Estimates, from a fitted model

# ML-estimated E_g [electron-volts]; ML-estimated formation enthalpy [eV atom⁻¹]
Cs3.92Li0.08CuSb2Cl12 | 1.3 -1.55
AlGa2Sn6As11 | 0.77 -0.20
TiAlCl7 | 2.8 -1.77
K8AsS6 | 2.4 -1.22
Ge0.9Pb0.1Se | 1.0 -0.30
K2BaGeS4 | 3.8 -1.49
CoZnMo3O8 (P63mc, #186) | 1.4 -1.89
CsAu0.94Sb0.06I3 | 1.1 -0.76
Gd0.9Eu0.1H3O3 | 5.6 -2.08
Ge0.44Pb0.9Se0.56S0.1 | 0.70 -0.30
NaGd2TaO6 | 4.8 -3.35
Pb4Se3S | 0.25 -0.50
BaRbSb | 1.3 -0.89
Rb2ZnGe2S6 | 3.1 -0.95
CsI0.96Br0.04 | 6.0 -1.82
Si3Al3.85In0.15 | 0.9 -0.04
LuCl2.2I0.8 | 5.1 -2.27
Pm-3m KTa0.82Nb0.18S3 | 1.2 -1.26
K2ZnSn3Se8 | 2.0 -0.74
Pr2Ge2O7 | 4.7 -2.89
Ho3Fe4.25Ga0.75Se12 | 0.54 -1.06
BaZrSe2.23S0.77 | 1.4 -1.95
Na0.9Li0.1H4C3N3O4 | 5.1 -0.82
Na0.125Li0.375GeCu1.75S4 | 1.9 -0.52